# Machine-learning estimates

Crystal	Space group	Method	Vibrational free energy (298 K) [meV/atom]
Cs2Rb2ZrTaN15	Cc	ML-r2SCAN meta-GGA	36